Estimates from a network trained on simulations for possibly hypothetical materials (not simulated directly):

[ML-r2SCAN] CaGeNi [C2/m, monoclinic]: plasma frequency = 3.54 eV
[ML-r2SCAN] Ag₆Ca₂Ga₅Y₂ [Cmmm, orthorhombic]: plasma frequency = 4.38 eV
[ML-r2SCAN+rVV10] MoS₆Ta₃ [P6₃/mcm, hexagonal]: plasma frequency = 1.81 eV
[ML-r2SCAN] Be₇CuLi [I4₁md, tetragonal]: plasma frequency = 4.86 eV
[ML-r2SCAN] Zr2Hf4Zn3O3 [R3m]: plasma frequency = 2.37 eV
[ML-r2SCAN] Sr3Ca2Pt2 [C2/m]: plasma frequency = 2.46 eV
[ML-r2SCAN] Fe₂Pd₆Pt [Cmmm, orthorhombic]: plasma frequency = 5.14 eV
[ML-r2SCAN, from the Fermi surface] Al₈TaY₃ [Imm2, orthorhombic]: mean plasma frequency = 2.69 eV
[ML-r2SCAN] WPd12Au3 [P4/mmm]: plasma frequency = 3.57 eV
[ML-r2SCAN] ordered Zr₀.₂₅Ti₀.₇₅Zn [P4/mmm, tetragonal]: plasma frequency = 1.73 eV
[ML-r2SCAN] Co2GaIn [Fm-3m]: plasma frequency = 3.99 eV
[ML-r2SCAN] B₂Nb₄PSn [P-6m2, hexagonal]: plasma frequency = 3.68 eV
[ML-r2SCAN] Al₆Hf₃V₂ [Pmmn, orthorhombic]: plasma frequency = 2.19 eV
[ML-r2SCAN] Hf₉MnN₆ [P4₁2₁2, tetragonal]: plasma frequency = 2.10 eV
[ML-r2SCAN] Si₂TbTc₂ [I4/mmm, tetragonal]: plasma frequency = 4.49 eV
[ML-r2SCAN] Al₄Mn₃ [Immm, orthorhombic]: plasma frequency = 3.22 eV
[ML-r2SCAN] CuGeMg [P4/nmm, tetragonal]: plasma energy in r2SCAN = 6.15 eV
[ML-r2SCAN] B₂Ru₅Sc₂Ta [P4/mbm, tetragonal]: plasma frequency = 3.69 eV
[ML-r2SCAN] Y2IrCu2 [P63mc]: plasma frequency = 3.09 eV
[ML-r2SCAN] Ir6Al2Si [Fm-3m]: plasma frequency = 5.01 eV
[ML-r2SCAN] Ga₂Ir₂MnSiTi₂ [P-4m2, tetragonal]: plasma frequency = 1.99 eV
[ML-r2SCAN] Co₂MnNiV₈ [I4/mmm, tetragonal]: plasma frequency = 3.07 eV
[ML-r2SCAN+U] Ag₂AlF₆ [P2₁/c, monoclinic]: plasma frequency = 0.52 eV
[ML-r2SCAN] Al₆Ga₅Zr₃ [Immm, orthorhombic]: plasma frequency = 3.89 eV
[ML-r2SCAN] RuSi (ruthenium monosilicide) [Cmmm, orthorhombic]: plasma frequency = 4.83 eV
[ML-r2SCAN] Al₆PdSi₄Y₂ [R-3m, rhombohedral]: plasma frequency = 4.03 eV
[ML-r2SCAN] Ga₉Gd₃Ni₂ [Immm, orthorhombic]: plasma frequency = 3.12 eV
[ML-r2SCAN] ZrWGa [Pnma]: plasma frequency = 3.43 eV
[ML-r2SCAN] AsFeMn [P4/nmm, tetragonal]: plasma frequency = 2.26 eV
[ML-r2SCAN] Ni6SnS2 [I4mm]: plasma frequency = 2.51 eV
[ML-r2SCAN] Ba₄BiRh [Imm2, orthorhombic]: plasma frequency = 1.45 eV
[ML-r2SCAN] CaInSb₂ [P4/nmm, tetragonal]: plasma frequency = 4.83 eV